Calculated results with some random noise added

[approximate HSE06] polar orthorhombic HfO2, Ta at a site normally held by Hf and a single Zr atom replacing Hf side by side: -1/-3 level relative to the VBM = 4.71 eV
[approximate HSE06] monoclinic ZrO2, carbon on the oxygen site paired with carbon on the oxygen site (remark: a level of C_O–C_O may be missing): reaction energy gain for C_O(-2) + C_O(0) → C_O–C_O(-2) = 2.61 eV
[approximate HSE06] bixbyite Sc2O3, F substituting for O next to Zr at a Sc site: stabilization energy of the pair in F_O(+1) + Zr_Sc(+1) → F_O–Zr_Sc(+2) = -0.26 eV
[approximate HSE06] hexagonal La2O3 (P-3m1), nearest-neighbor pair of a H atom at an interstitial site and a H interstitial: 0/-2 thermodynamic level (from VBM) = 2.96 eV